Estimates, from a fitted model

For each compound: ML-estimated energy of formation [eV/atom]; ML-estimated Debye temperature Θ_D [K]; ML-estimated melting point [K]; ML-estimated atomic volume [Å³ per atom]
barium gallate (BaGa2O4): -2.59 356 1849 15.5
MgNa2Si: -0.18 367 997 24
PPd (No. 221): -0.47 271 1135 15.3
Hf3GeN: -1.21 318 2437 16.2
CeOF: -4.15 381 2379 15.4
Ce3Hf6CdGe2O23: -3.32 419 1869 12.4
Rb2PdCl4: -1.65 163 753 32
Co2Cs3I7: -1.05 98.4 740 43